| Crystal | Functional | Interface energy per unit area [J/m²] |
|---|---|---|
| ZrGe/Ge(001) stack | ML-r²SCAN | 1.17 |
| CoGa3/AlGaN2(000-1) stack | ML-r²SCAN | 1.58 |
| WIr/GaN(10-10) stack | ML-r²SCAN | 2.44 |
| Ru2B3/GaP(001) stack | ML-r²SCAN | 1.28 |